monoclinic Zn₂SrSb₂ [C2/m, No. 12] | ML-r²SCAN+rVV10 | shear modulus 21.3 GPa
hexagonal MnCsTe [P6₃/mmc, No. 194] | ML-r²SCAN+rVV10 | shear modulus 12.0 GPa
trigonal Ru₃PdMoCdNb₁₄ [P3m1, No. 156] | ML-DFT-r2SCAN | shear modulus 77 GPa
triclinic C₇H₇NO₃S [P-1, No. 2] | ML-r²SCAN+rVV10 | shear modulus 6.2 GPa
Si3H4C3O20 [P1] | ML-r²SCAN+U+rVV10 | shear modulus 19.2 GPa
Rb24Ge4Pd3S13 [P-421c] | ML-DFT-r2SCAN | shear modulus 8.3 GPa
cubic In₅GaSe₈ [F-43m, No. 216] | ML-DFT-r2SCAN | shear modulus 12.2 GPa
orthorhombic NbMnP₂ [Pnma, No. 62] | ML-DFT-r2SCAN | shear modulus 92 GPa
tetragonal MoW₅Nb₄ [P4/mmm, No. 123] | ML-DFT-r2SCAN | shear modulus 95 GPa
cubic La₆AsP₃O₂ [Fm-3m, No. 225] | ML-r²SCAN+rVV10 | shear modulus 46.6 GPa
monoclinic La₃Ti₆Sn₇Te₄Pt₂ [C2/m, No. 12] | ML-DFT-r2SCAN | shear modulus 43.3 GPa
monoclinic C₁₂H₁₈N₂O₂ [P2₁/c, No. 14] | ML-r²SCAN+rVV10 | shear modulus 6.0 GPa
tetragonal SbAgNiGe₂ [I-4m2, No. 119] | ML-DFT-r2SCAN | shear modulus 23.4 GPa
Ag4Pt2Ge [Cmmm] | ML-DFT-r2SCAN | shear modulus 37.6 GPa
orthorhombic ZnRuCoIr [Pmmm, No. 47] | ML-DFT-r2SCAN | shear modulus 97 GPa
monoclinic Rh₃Co₃Ga₄Al₈ [C2/m, No. 12] | ML-DFT-r2SCAN | shear modulus 84 GPa